Estimated by a model fitted to DFT

At the ML-estimated r²SCAN+rVV10 level, LaSn3 (100) deposited on monoclinic Ga2O3 (100) (remark: this method failed a lab check: work of separation) shows a work of separation of 0.94 J/m².
At the ML-estimated r²SCAN+rVV10 level, CuPN2 (101) deposited on CuInO2 (01-12) shows a work of separation of 1.12 J/m².
According to ML-estimated r²SCAN+rVV10, rhombohedral Al2O3 (01-12) deposited on SrCaSi (100) has a work of separation of 1.05 J/m².
At the ML-estimated r²SCAN+rVV10 level, Ni3C (01-12) deposited on Pd (111) shows a work of separation of 3.95 J/m².
According to ML-estimated r²SCAN+rVV10, AuSn (10-10) deposited on CaHI (001) (remark: this method failed a lab check: work of separation) has a work of separation of 0.25 J/m².
According to ML-estimated r²SCAN+rVV10, Im-3m Fe(110) on P21/c Co2Al9(011) has a work of separation of 3.89 J/m².
At the ML-estimated r²SCAN+rVV10 level, BaNb7O9 (001) deposited on CuGaTe2 (110) (remark: this method failed a lab check: work of separation) shows a work of separation of 0.7 J/m².
At the ML-estimated r²SCAN+rVV10 level, P42/mnm RuO2(100) on P4/mbm Ta3B2(100) shows a work of separation of 4.49 J/m².
At the ML-estimated r²SCAN+rVV10 level, P41212 SiO2(101) on I4/mmm Sr4P2O(101) shows a work of separation of 2.74 J/m².
According to ML-estimated r²SCAN+rVV10, ZnP2 (001) deposited on rhombohedral InSe (0001) has a work of separation of 0.28 J/m².
At the ML-estimated r²SCAN+rVV10 level, Ni3S2 (10-11) deposited on DyNiSb (100) (remark: this method failed a lab check: work of separation) shows a work of separation of 1.93 J/m².
At the ML-estimated r²SCAN+rVV10 level, Fm-3m ZrN(100) on Fm-3m MnS(100) (remark: this method failed a lab check: work of separation) shows a work of separation of 1.38 J/m².
According to ML-estimated r²SCAN+rVV10, P-3c1 Mg4Ta2O9(0001) on F-43m AlSb(111)B has a work of separation of 1.57 J/m².
According to ML-estimated r²SCAN+rVV10, HfIr3 (110) deposited on Ca3SnO (110) (remark: this method failed a lab check: work of separation) has a work of separation of 2.62 J/m².
According to ML-estimated r²SCAN+rVV10, Pnnm NiSb2(010) on P-6m2 MoC(11-20) has a work of separation of 2.54 J/m².
According to ML-estimated r²SCAN+rVV10, TbMg (110) deposited on hexagonal YSi2 (11-20) has a work of separation of 1.84 J/m².
According to ML-estimated r²SCAN+rVV10, Cr (110) on SrMoO4 (001) (scheelite structure) (remark: this method failed a lab check: a work of adhesion's change between two substrates) has a work of separation of 1.52 J/m².
According to ML-estimated r²SCAN+rVV10, WSi2 (110) deposited on Pd3Sn (100) has a work of separation of 4.06 J/m².
At the ML-estimated r²SCAN+rVV10 level, AlTi4N3 (0001) deposited on SrMnO3 (111) (remark: this method failed a lab check: work of separation) shows a work of separation of 4.69 J/m².
At the ML-estimated r²SCAN+rVV10 level, monoclinic BiVO4 (010) deposited on Cs2PbCl6 (100) shows a work of separation of 0.21 J/m².
According to ML-estimated r²SCAN+rVV10, P63/mmc Ti3SiC2(0001) on Pm-3m FeCo(110) has a work of separation of 4.82 J/m².
At the ML-estimated r²SCAN+rVV10 level, LaPt2 (100) deposited on NbRh3 (100) shows a work of separation of 4.1 J/m².
At the ML-estimated r²SCAN+rVV10 level, cubic La (111) deposited on monoclinic MoO2 (100) shows a work of separation of 2.78 J/m².
At the ML-estimated r²SCAN+rVV10 level, FePt (001) deposited on ThTe (110) shows a work of separation of 3.4 J/m².